# A fitted model's guesses for real and hypothetical materials (not calculations)

Ca3ZnTi4O12 (calcium zinc titanium oxide) (R3, #146) was studied in ML-DFT (r2SCAN), where its predicted band gap equals 3.30 eV. 1T-TaSe2/Bi2Se3 monolayer was studied in ML-r²SCAN+rVV10 with HSE06 band edges (remark: this method failed a lab check), where its electron barrier equals -0.38 eV. Within ML-DFT (r2SCAN), Mn3HfN6 (R3) is found to have a shear modulus of 99 GPa. Within ML-DFT (r2SCAN), Au2ZnSn (Pmmn) is found to have a plasma frequency of 6.95 eV. Within ML-DFT (r2SCAN), Ag50Se46S4 glass (at.%) (remark: a learned potential made the glass) is found to have a static dielectric constant of 20.6. Within ML-DFT (r2SCAN), the (110) facet of TiTa2C3 (titanium tantalum carbide) (I4/mmm, #139) is found to have a surface energy of 1.72 J/m². Lu2ZnO4 (lutetium zinc oxide) (C2/m, #12) was studied in ML-G0W0 with spin-orbit coupling, where its predicted band gap equals 4.95 eV. Tb6MoW2O18 (Ibam) was studied in ML-DFT (r2SCAN), where its electron effective mass equals 5.5 electron masses. (ZnO)0.617(Al2O3)0.143(ZrO2)0.24 glass was studied in ML-r²SCAN+rVV10 (remark: a learned potential made the glass), where its Young's modulus equals 110 GPa. intermetallic BaPtZnSn2(001) surface (P4/nmm, #129) was studied in ML-DFT (r2SCAN), where its adsorption energy of OH by r2SCAN equals -1.14 eV. Within ML-DFT (r2SCAN), ScCo6Ge4 (scandium cobalt germanide) (P-6m2, #187) is found to have a formation energy of -0.20 eV per atom. Ca3Ga2O6 (calcium gallium oxide) (P42/m, #84) was studied in ML-TASK, where its predicted band gap equals 4.45 eV.